{"compound": "Cd(IO3)2", "space_group": "P212121", "method": "ML-r2SCAN", "remark": "without LO-TO splitting", "highest zone-center phonon [cm-1]": 823}
{"compound": "Na₆VAt₈", "space_group": "Fm3̄m", "method": "ML-r²SCAN+U", "remark": "without LO-TO splitting", "highest zone-center phonon [cm-1]": 178}
{"compound": "RbSn(P₂O₇)F", "space_group": "P2₁", "method": "ML-r2SCAN", "remark": "without LO-TO splitting", "highest zone-center phonon [cm-1]": 1230}
{"compound": "AgGaRu₄S₈", "space_group": "F4̄3m", "method": "ML-r2SCAN", "remark": "without LO-TO splitting", "highest zone-center phonon [cm-1]": 409}
{"compound": "Ba2SeCaO6", "space_group": "P21/c", "method": "ML-r2SCAN", "remark": "without LO-TO splitting", "highest zone-center phonon [cm-1]": 740}
{"compound": "Mg2GaAsO6", "space_group": "R3", "method": "ML-r2SCAN", "remark": "without LO-TO splitting", "highest zone-center phonon [cm-1]": 722}
{"compound": "HfZrZn8Ni2", "space_group": "P2/c", "method": "ML-r2SCAN", "remark": "without LO-TO splitting", "highest zone-center phonon [cm-1]": 278}
{"compound": "Ag₂HgGeTeS₃", "space_group": "P1", "method": "ML-r²SCANh", "remark": "without LO-TO splitting", "highest zone-center phonon [cm-1]": 373}
{"compound": "La₃NaRhS₇", "space_group": "P2₁", "method": "ML-r2SCAN", "remark": "without LO-TO splitting", "highest zone-center phonon [cm-1]": 379}
{"compound": "CaBiF₅", "space_group": "C2/c", "method": "ML-r²SCAN+U", "remark": "without LO-TO splitting", "highest zone-center phonon [cm-1]": 474}
{"compound": "LaSi3As5", "space_group": "R3m", "method": "ML-r²SCAN+rVV10", "remark": "without LO-TO splitting", "highest zone-center phonon [cm-1]": 442}
{"compound": "K3HfAuSeO6", "space_group": "P21", "method": "ML-r²SCAN+D4", "remark": "without LO-TO splitting", "highest zone-center phonon [cm-1]": 824}
{"compound": "Nb2SiO7", "space_group": "C2", "method": "ML-r2SCAN", "remark": "without LO-TO splitting", "highest zone-center phonon [cm-1]": 1039}
{"compound": "Sr₃AlGaAs₄", "space_group": "Pmma", "method": "ML-r²SCAN+rVV10", "remark": "without LO-TO splitting", "highest zone-center phonon [cm-1]": 349}
{"compound": "Bi₃CuO₆", "space_group": "P2/m", "method": "ML-r2SCAN", "remark": "without LO-TO splitting", "highest zone-center phonon [cm-1]": 607}
{"compound": "CaFeO₂", "space_group": "Pmmn", "method": "ML-r²SCAN+U", "remark": "without LO-TO splitting", "highest zone-center phonon [cm-1]": 550}